Output of a DFT surrogate for real and hypothetical materials (not first-principles results):

ML-r²SCAN+rVV10 with HSE06 band edges predicts that C_P in ordered InAs0.25P0.75 (Amm2, No. 38) (in the growth regime where the defect forms most readily) (remark: further charges may be stable) has a midgap formation energy of 2.4 eV.
ML-r²SCAN with HSE06 band edges gives Al on Sn's site in Ba2SnO4 (I4/mmm) (in the growth that favours it most) (remark: further charges may be stable) a midgap formation energy of 0.3 eV.